Q: What does ML-r2SCAN meta-GGA give for ScRhO₃ in R3c?
A: The r2SCAN-calculated ε_inf is 8.0.

Q: What does ML-r2SCAN meta-GGA give for the (112̄6) face of CoIr in R3̄m?
A: The r²SCAN adsorption energy of C is 1.7 eV.

Task: estimate the ML-HSE06 hybrid DFT result for K₂CoSn in Fm3̄m.
Answer: predicted electronic band gap 1.1 eV

Q: What does ML-r2SCAN meta-GGA give for ScZnSn in I4/mcm?
A: The bulk resistivity at room temperature is 27 μΩ-cm.

Task: estimate the ML-HSE06 hybrid DFT result for La3O2Br5 in P-3.
Answer: predicted electronic band gap 5.2 eV

Q: What does ML-r2SCAN meta-GGA give for the (100) face of MoRu₃ in Imm2?
A: The work function is 4.7 eV.

Q: What does an ML model of a dielectric-dependent hybrid + spin-orbit coupling give for Sr₀.₅Pb₀.₅Zr₀.₅Hf₀.₅O₃/NaSbO₃, (001) orientation, at the in-plane lattice constant of SrZr₀.₅Hf₀.₅O₃ (remark: this method failed a lab check)?
A: The valence band offset Ev(Sr₀.₅Pb₀.₅Zr₀.₅Hf₀.₅O₃) − Ev(NaSbO₃) is 1.1 eV.

Task: estimate the ML-r2SCAN meta-GGA result for K in Ta at 600 K.
Answer: intergranular segregation free energy -1.8 eV

Task: estimate the ML-r2SCANh result for CaThN₂ in R3̄m.
Answer: static dielectric constant 45

Q: What does ML-r2SCAN meta-GGA give for Sr6Ag12Ru8O37 in P21/m?
A: The G-modulus is 38 GPa.

Q: What does ML-HSE06 hybrid DFT give for the Hᵢ defect in Cd₂OSe in I4̄2d (remark: further charges may be stable)?
A: The (+/0) thermodynamic transition level above the valence band edge is 0.8 eV.

Q: What does ML-r2SCAN with HSE06 band edges give for HfSn on ZnO(10-10) (remark: this method failed a lab check)?
A: The n-type barrier height is -0.3 eV.

Q: What does ML-r2SCAN+rVV10 with HSE06 band edges give for the hexagonal WSe₂ (0001)/tetragonal Ba₂SnO₄ (001) interface?
A: The valence band offset Ev(WSe₂) − Ev(Ba₂SnO₄) is 0.3 eV.

Task: estimate the ML-r2SCAN+rVV10 result for a film of cubic Fe (111) on sulvanite-type Cu₃VSe₄ (110), coincidence cell 2 (remark: this method failed a lab check).
Answer: ideal work of separation (W_sep) 2.0 J/m2

Q: What does ML-r2SCAN+rVV10 give for the (011̄) face of Na₆MgZr₃Ge₂O₈(PO₄)₄ in P1?
A: The surface energy is 1.0 J/m2.

Q: What does ML-r2SCAN meta-GGA give for a Pb₃Co gate electrode on amorphous ZrO₂, with 4.5 interfacial O atoms per nm² (remark: a learned potential made the glass)?
A: The rigid work of separation is 1.9 J/m2.

Q: What does ML-r2SCAN+rVV10 give for Os (0001) bonded to Ta-terminated TaN (0001) (ε-TaN type) (remark: this method failed a lab check)?
A: The separation work is 6.6 J/m2.

Q: What does ML-r2SCAN meta-GGA give for the (100) face of YPd₃Zn₂ in C2/m?
A: The work function is 4.0 eV.

Q: What does ML-r2SCAN meta-GGA give for the v_Ru× defect in BaRu₃Sn₆ in Cmcm (under ruthenium-rich conditions)?
A: The E_form is 1.0 eV.

Task: estimate the ML-HSE06 hybrid DFT result for the C_N defect in CdGeN₂ (cadmium germanium nitride) in I4̄2d (remark: further charges may be stable).
Answer: (0/-) thermodynamic transition level above the valence band edge 1.4 eV

Task: estimate the ML-HSE06 hybrid DFT result for MgGa₂Se₄ (magnesium gallium selenide) in C2/m.
Answer: electronic dielectric constant 6.1

Task: estimate the ML-HSE06 + spin-orbit coupling result for Ga₀.₇₅In₀.₂₅Sb/Ga₀.₃₇₅In₀.₆₂₅As, (001) orientation, at the in-plane lattice constant of InP (remark: this method failed a lab check).
Answer: conduction band offset Ec(In₀.₆₂₅Ga₀.₃₇₅As) − Ec(In₀.₂₅Ga₀.₇₅Sb) -0.8 eV

Q: What does an ML model of the study of adsorption in HSE06 (starting from r2SCAN's structures) give for the (113) face of Mg₂NiMnO₄ in P4/mmm?
A: The energy of hydrogen adsorption with the Heyd–Scuseria–Ernzerhof (HSE06) functional is 0.0 eV.

Q: What does ML-r2SCANh give for Rb₂PdSi₅S₁₂ in P4/nbm (remark: without LO-TO splitting)?
A: The top zone-centre optical mode is 640 cm⁻¹.

Task: estimate the ML-r2SCAN+rVV10 result for the v_S× defect in AuScS₂ in Pnma (under sulfur-rich conditions).
Answer: E_form 2.2 eV

Q: What does ML-r2SCAN+rVV10 give for amorphous Sn53Zn24Si23 oxide (remark: a learned potential made the glass)?
A: The Young's modulus of elasticity is 103 GPa.

Task: estimate the ML-r2SCAN meta-GGA result for Au₂TiNiCu₃As₄ in Pm.
Answer: predicted electronic band gap 0.0 eV

Task: estimate the ML-r2SCAN meta-GGA result for Rb₃BiF₇ in Cm.
Answer: predicted electronic band gap 0.4 eV

Q: What does ML-r2SCAN meta-GGA give for Zr3Cu5Al6 in Pmmn?
A: The G-modulus is 79 GPa.

Q: What does ML-r2SCAN meta-GGA give for Ta₄Ti₃Si₂N₄ in C2/m?
A: The bulk resistivity at room temperature is 53 μΩ-cm.

Q: What does ML-r2SCAN+rVV10 with HSE06 band edges give for TiN(001) on YAlO3(010) (orthorhombic perovskite structure)?
A: The n-type barrier height is 3.1 eV.

Q: What does ML-r2SCAN+rVV10 with HSE06 band edges give for the Se_Si defect in Li₂TlInSiSe₅ in Pnma (remark: further charges may be stable)?
A: The (+/0) thermodynamic transition level above the valence band edge is 0.7 eV.